{"compound": "amorphous La80Sr20 oxynitride with 15% N", "method": "ML-HSE06", "remark": "a learned potential made the glass", "estimated energy gap including band tails [eV]": 3.14}
{"compound": "uranyl divanadate (U2V2O11)", "space_group": "P21/c, monoclinic", "system": "(100) surface", "method": "ML-r2SCAN", "valence band maximum below the vacuum level [eV]": 8.43}
{"compound": "C14H14Cl2N4Ca", "space_group": "P2/c, monoclinic", "method": "ML-r2SCAN+rVV10", "electron effective mass [m0]": 4.9}
{"compound": "Be3Al deposited on amorphous silica", "method": "ML-r2SCAN", "remark": "a learned potential made the glass", "ideal work of separation with unrelaxed surfaces [J/m2]": 1.45}
{"compound": "Sn2Pt4Ba", "space_group": "Amm2, orthorhombic", "method": "ML-r2SCAN", "estimated VBM–CBM gap [eV]": 0.00}
{"compound": "monolayer PbI2 on Pb(111)", "method": "ML-r2SCAN+rVV10 with HSE06 band edges", "remark": "this method failed a lab check", "n-SBH [eV]": -0.30}
{"compound": "Bi2PdZrO6", "space_group": "C2", "system": "(010) surface", "method": "ML-RPBE", "ΔE_N (RPBE) [eV]": 1.98}
{"compound": "germanium(111)–Ti3Rh5 interface", "method": "ML-r2SCAN with HSE06 band edges", "remark": "this method failed a lab check", "n-SBH [eV]": 0.60}
{"compound": "Y5Sn11", "space_group": "Immm", "method": "ML-r2SCAN", "Drude plasma energy ħΩ_p [eV]": 3.94}
{"compound": "Zr3W deposited on amorphous zirconia", "method": "ML-r2SCAN", "remark": "a learned potential made the glass; this method failed a lab check", "metal gate effective work function [eV]": 3.71}
{"compound": "Ga0.875In0.125P/AlP0.8125As0.1875 heterojunction on a (001) Si0.75Ge0.25 substrate", "method": "ML-HSE06 + spin-orbit coupling", "remark": "this method failed a lab check", "conduction-band edge of AlAs0.1875P0.8125 above that of In0.125Ga0.875P [eV]": -0.43}
{"compound": "Tc2ScPa", "space_group": "Ibam, orthorhombic", "method": "ML-r2SCAN+rVV10", "rigidity modulus [GPa]": 48.5}
{"compound": "InP0.9375Sb0.0625/GaAs0.5Sb0.5 on InP(001)", "method": "ML-HSE06 + spin-orbit coupling", "remark": "this method failed a lab check", "valence-band edge of InP0.9375Sb0.0625 above that of GaAs0.5Sb0.5 [eV]": -0.61}
{"compound": "HfBa3Se5", "space_group": "P1, triclinic", "system": "evaluated at temperature T = 300 K", "method": "ML-r2SCAN", "monoisotopic lattice thermal conductivity [W/mK]": 0.60}
{"compound": "yttrium oxytelluride (Y2O2Te)", "space_group": "Pnma, orthorhombic", "system": "Y_i migration, ion charge: 3, path: the easiest", "method": "ML-r2SCAN on a learned potential's paths", "migration energy ΔE_m [eV]": 1.45}
{"compound": "β-gallia-structured gallium oxide (100)–niobium(110) interface", "method": "ML-r2SCAN+rVV10 with HSE06 band edges", "n-SBH [eV]": 0.16}
{"compound": "amorphous SnO2–Nb2O5–ZnO–Al2O3 (51.9 mol% SnO2, 14.2 mol% Nb2O5, 24.7 mol% ZnO, 9.3 mol% Al2O3)", "method": "ML-r2SCAN+rVV10", "remark": "a learned potential made the glass", "Young modulus [GPa]": 114}
{"compound": "Sc6V4Co5Ge30", "space_group": "Ccce", "method": "ML-r2SCAN", "K_0 [GPa]": 114}
{"compound": "Hf", "space_group": "P6/mmm", "system": "dilute Ti solute", "method": "ML-r2SCAN", "solution energy referenced to the solute's elemental chemical potential [eV]": 0.21}
{"compound": "Mn5V4Si", "space_group": "P4/mmm, tetragonal", "method": "ML-r2SCAN", "K_0 [GPa]": 100}
{"compound": "LaBO3", "space_group": "P21/m", "method": "ML-r2SCAN", "directionally averaged lattice thermal conductivity κ_l at 300 K for a monoisotopic composition (Peierls–Boltzmann equation, r2SCAN) [W/mK]": 2.26}
{"compound": "Y2AuAl", "space_group": "Fm-3m", "system": "(111) surface", "method": "ML-r2SCAN", "work function φ [eV]": 3.04}
{"compound": "In3RbH4I2Cl6", "space_group": "I4/mcm, tetragonal", "system": "(112) surface", "method": "ML-r2SCAN", "valence band maximum below the vacuum level [eV]": 6.46}
{"compound": "Nd4InSbS2", "space_group": "R-3m", "method": "ML-r2SCAN+rVV10", "remark": "4f levels left out", "estimated VBM–CBM gap [eV]": 0.00}
{"compound": "nitrogen in nickel at 500 K", "method": "ML-r2SCAN", "grain-boundary segregation free energy ΔG_seg [eV]": -0.89}
{"compound": "TlAgMgCdSe4", "space_group": "P2221", "method": "ML-r2SCAN+rVV10", "estimated VBM–CBM gap [eV]": 0.38}
{"compound": "tantalum(111)–monolayer antimony telluride interface", "method": "ML-r2SCAN+rVV10 with HSE06 band edges", "remark": "this method failed a lab check", "n-SBH [eV]": 0.02}
{"compound": "FrCs7K16Cu8F40", "space_group": "P21/m", "method": "ML-r2SCAN", "low-frequency dielectric constant": 7.7}
{"compound": "amorphous Si27Ga73", "method": "ML-r2SCAN with HSE06's shift", "remark": "a learned potential made the glass; this method failed a lab check", "estimated Tauc gap energy E_T [eV]": 1.16}
{"compound": "ordered Ba2Mg0.25Zn0.75As2", "space_group": "P21/c, monoclinic", "method": "ML-r2SCAN+rVV10", "electron effective mass [m0]": 0.75}
{"compound": "In4Cu3Sr8Te5", "space_group": "Immm, orthorhombic", "system": "(010) surface", "method": "ML-r2SCAN", "γ_surf [J/m2]": 0.40}
{"compound": "amorphous Sn77Ga13Zn10 oxide", "method": "ML-r2SCAN+rVV10", "remark": "a learned potential made the glass", "gravimetric density [g cm⁻³]": 6.40}